Eu2SnS4 (P21/m) by ML-r2SCAN => bulk elastic modulus 37.8 GPa
La2Ni2In3 (Cmcm, #63) by ML-r2SCAN => bulk elastic modulus 72 GPa
Bi4Ta10SnTeO36 (P1) by ML-r2SCAN => bulk elastic modulus 130 GPa
Li2MnF6 (lithium hexafluoromanganate(IV)) (P-3m1, #164) by ML-r2SCAN+U => bulk elastic modulus 56 GPa